Just to confirm, the room-temperature ML-estimated Debye temperature θ_D of Be3Al2Te3Se3 is 295 K.